{"compound": "La2MnSb4", "space_group": "P63mc", "method": "ML-r2SCAN", "D(EF) [per eV per atom]": 0.29}
{"compound": "Ag2Cu", "space_group": "P4/nmm", "method": "ML-r2SCAN", "D(EF) [per eV per atom]": 0.27}
{"compound": "Ti4GaS8", "space_group": "R-3m", "method": "ML-r2SCAN", "D(EF) [per eV per atom]": 0.38}
{"compound": "IrLaCa2O6", "space_group": "P2_1/c", "method": "ML-r2SCAN", "D(EF) [per eV per atom]": 0.13}
{"compound": "Ru3Pd6BeMn2Ta5", "space_group": "Amm2", "method": "ML-r2SCAN", "D(EF) [per eV per atom]": 0.42}
{"compound": "RhSc2Ge", "space_group": "P2_1/m", "method": "ML-r2SCAN", "D(EF) [per eV per atom]": 0.42}
{"compound": "RhHf2Sc", "space_group": "Immm", "method": "ML-r2SCAN", "D(EF) [per eV per atom]": 0.70}
{"compound": "PdIr4Zn7Lu12", "space_group": "Pnma", "method": "ML-r2SCAN", "D(EF) [per eV per atom]": 0.51}
{"compound": "MnNi2W", "space_group": "Pmmn", "method": "ML-r2SCAN", "D(EF) [per eV per atom]": 0.67}
{"compound": "La3Pt2Ga9", "space_group": "Immm", "method": "ML-r2SCAN", "D(EF) [per eV per atom]": 0.36}
{"compound": "Hf4Ti2In3Ge3", "space_group": "P63mc", "method": "ML-r2SCAN", "D(EF) [per eV per atom]": 0.47}
{"compound": "Ni4YLa2As3", "space_group": "P-4m2", "method": "ML-r2SCAN", "D(EF) [per eV per atom]": 0.51}
{"compound": "Ti3Fe2ReSi4B", "space_group": "P-1", "method": "ML-r2SCAN", "D(EF) [per eV per atom]": 0.41}
{"compound": "AuSe2Br", "space_group": "Pmma", "method": "ML-r2SCAN+rVV10", "D(EF) [per eV per atom]": 0.051}
{"compound": "Tb5Pd2In4", "space_group": "Pbam", "method": "ML-r2SCAN", "D(EF) [per eV per atom]": 0.58}
{"compound": "Nb3Ni3Ti2", "space_group": "Pmmm", "method": "ML-r2SCAN", "D(EF) [per eV per atom]": 1.0}
{"compound": "Fe5CuZn6", "space_group": "Cmmm", "method": "ML-r2SCAN", "D(EF) [per eV per atom]": 0.38}
{"compound": "La6Sb2Se3S", "space_group": "C2/m", "method": "ML-r2SCAN+rVV10", "D(EF) [per eV per atom]": 0.44}
{"compound": "Mg8InGa3Sn6Ge2", "space_group": "Cmc21", "method": "ML-r2SCAN", "D(EF) [per eV per atom]": 0.28}
{"compound": "Co6In5Hf", "space_group": "Immm", "method": "ML-r2SCAN", "D(EF) [per eV per atom]": 0.36}
{"compound": "Zn3Ti22Sc12Se3S10", "space_group": "P2/m", "method": "ML-r2SCAN", "D(EF) [per eV per atom]": 0.61}
{"compound": "Ca2RaF", "space_group": "Fd-3m", "method": "ML-r2SCAN+rVV10", "D(EF) [per eV per atom]": 0.40}
{"compound": "Bi2Zn4P", "space_group": "Fd-3m", "method": "ML-r2SCAN", "D(EF) [per eV per atom]": 0.27}
{"compound": "In2AuAg", "space_group": "Cmcm", "method": "ML-r2SCAN", "D(EF) [per eV per atom]": 0.31}
{"compound": "Mg3Zr4Pa2N3", "space_group": "C2/c", "method": "ML-r2SCAN", "D(EF) [per eV per atom]": 0.56}
{"compound": "Sc2Hf", "space_group": "Fd-3m", "method": "ML-r2SCAN", "D(EF) [per eV per atom]": 1.2}
{"compound": "Pt6PdAgCo2", "space_group": "R3m", "method": "ML-r2SCAN", "D(EF) [per eV per atom]": 0.8}
{"compound": "CaCd2In", "space_group": "F-43m", "method": "ML-r2SCAN", "D(EF) [per eV per atom]": 0.33}
{"compound": "Sn6Cu3Sr2", "space_group": "I4mm", "method": "ML-r2SCAN", "D(EF) [per eV per atom]": 0.35}
{"compound": "Cu2Cr24HfB3", "space_group": "Immm", "method": "ML-r2SCAN", "D(EF) [per eV per atom]": 0.39}
{"compound": "FRhSb", "space_group": "Pnma", "method": "ML-r2SCAN", "D(EF) [per eV per atom]": 0.37}
{"compound": "TaIrAl", "space_group": "P-62m", "method": "ML-r2SCAN", "D(EF) [per eV per atom]": 0.44}